Estimates for ideal, clean interfaces

Crystal & Theory & Work of separation [J m⁻²] \\
\hline
cubic PrN(100)/rhombohedral Ga2O3(01-12) & ML-r2SCAN+rVV10 & 2.39 \\
tetragonal Nb4O5(100)/cubic MgCu2(100) & ML-r2SCAN+rVV10 & 2.83 \\